Machine-learning estimates, not calculations

Formula  Method  Remark  Interface separation energy [J m-2]
aluminum(111) (Fm-3m)/Al2Ge2O7(100) (C2/c) junction  estimated r2SCAN+rVV10  this method failed a lab check: work of separation  1.59
niobium gallium carbide (0001) (P63/mmc)/LaCuO3(11-20) (R-3c) junction  estimated r2SCAN+rVV10  -  6.37
SrSn(001) (Cmcm)/PmPo(100) (Fm-3m) junction  estimated r2SCAN+rVV10  -  0.87
P63/mcm Hf5Si3(0001) on Pnma SrRuO3(010)  estimated r2SCAN+rVV10  -  5.02
Fm-3m Cu(100) on P4/mmm BaNb7O9(001)  estimated r2SCAN+rVV10  -  1.32
yttrium platinum antimonide (100) (F-43m)/magnesium silicide (110) (Fm-3m) junction  estimated r2SCAN+rVV10  -  1.47
Fm-3m NbC(100) on I-4 Zr3Te(100)  estimated r2SCAN+rVV10  -  2.46
P63/mmc Ti2AlN(0001) on F-43m ZnS(111)A  estimated r2SCAN+rVV10  this method failed a lab check: work of separation  2.49